Approximate values from a learned model for real and hypothetical materials (not simulated directly).

Calculations on a Ta$_2$Co/SiGe (110) stack with ML-r²SCAN yield an interfacial energy γ of 0.55 J m⁻². Calculations on Co2Si on Si(001), with segregated F with ML-r²SCAN yield an interfacial energy γ of 0.01 J m⁻². With ML-r²SCAN, we obtain for Ta2Ni on CdSe(0001) an interfacial energy γ of 0.55 J m⁻². Calculations on a PtSn/c-BN (001) stack with ML-r²SCAN yield an interfacial energy γ of 4.98 J m⁻². With ML-r²SCAN, we obtain for a TaPd$_3$/Si (001) stack an interfacial energy γ of 0.09 J m⁻². Calculations on a Cu$_2$As/ZnTe (001) stack with ML-r²SCAN yield an interfacial energy γ of 0.51 J m⁻². With ML-r²SCAN, we obtain for a LaSi/AlGaN$_2$ (000-1) stack an interfacial energy γ of 0.54 J m⁻². With ML-r²SCAN, we obtain for HfPt3 on β-Ga2O3(-201) an interfacial energy γ of 0.84 J m⁻². Calculations on a ScSe/3C-SiC (001) stack with ML-r²SCAN yield an interfacial energy γ of 1.56 J m⁻². Calculations on Ti2N on AlP(001) with ML-r²SCAN yield an interfacial energy γ of 1.07 J m⁻². Calculations on a Hf$_2$Ga/ZnS (001) stack with ML-r²SCAN yield an interfacial energy γ of -0.19 J m⁻². Calculations on an Er$_2$Pt/β-Ga$_2$O$_3$ (100) stack with ML-r²SCAN yield an interfacial energy γ of -5.00 J m⁻².